Estimates for ideal, clean interfaces

| Formula | Theory | Remark | Work of separation [J/m²] |
|---|---|---|---|
| Fe2B(101)/Si(111) stack | ML-predicted r2SCAN+rVV10 | this method failed a lab check: work of separation | 3.34 |
| LuNbO4(22-1)/SrMg2As2(0001) stack | ML-predicted r2SCAN+rVV10 | - | 0.95 |
| LuRh2(110)/A15 W(100) stack | ML-predicted r2SCAN+rVV10 | - | 5.15 |
| CuZn(110) on Nb2C(01−12) (anti-CdI2 structure) | ML-predicted r2SCAN+rVV10 | this method has passed no lab check, and failed one on pairs that react | 3.08 |